Estimated by a model fitted to DFT

NdN(100) [Fm-3m] on a FeS2(100) [Pa-3] substrate / ML-r²SCAN+rVV10 / work of separation 1.54 J/m²
Nb3B4(001) [Immm] on an Ag2BaSnS4(001) [I222] substrate / ML-r²SCAN+rVV10 (remark: this method failed a lab check: work of separation) / work of separation 2.46 J/m²
Tc(10-11) [P63/mmc] on a ZrSi(010) [Cmcm] substrate / ML-r²SCAN+rVV10 / work of separation 4.95 J/m²
IrGe4(10-11) [P3121] on an AgI(100) [F-43m] substrate / ML-r²SCAN+rVV10 (remark: this method failed a lab check: work of separation) / work of separation 0.56 J/m²
Be(0001) on ZnF2(100) (rutile structure) / ML-r²SCAN+rVV10 (remark: this method has passed no lab check, and failed one on pairs that react) / work of separation 1.34 J/m²
Ni(111) on Nb2C(01−12) (anti-CdI2 structure) / ML-r²SCAN+rVV10 (remark: this method has passed no lab check, and failed one on pairs that react) / work of separation 3.77 J/m²
Fm-3m Rh(111) on Fm-3m Cu(100) / ML-r²SCAN+rVV10 / work of separation 3.99 J/m²
Ba(110)/Pd-terminated delafossite-type PdCoO2(0001) interface / ML-r²SCAN+rVV10 (remark: this method has passed no lab check, and failed one on pairs that react) / work of separation 2.94 J/m²
Fm-3m Cu(111) on F-43m ScNiBi(110) / ML-r²SCAN+rVV10 (remark: this method failed a lab check: work of separation) / work of separation 2.33 J/m²
CdS(100) [F-43m] on a Ga2Te5(121) [I4/m] substrate / ML-r²SCAN+rVV10 / work of separation 0.52 J/m²
HfB2(10-11) [P6/mmm] on an IrSi(101) [Pnma] substrate / ML-r²SCAN+rVV10 / work of separation 3.74 J/m²
B6P(01-12) [R-3m] on a SrMg2N2(0001) [P-3m1] substrate / ML-r²SCAN+rVV10 / work of separation 1.94 J/m²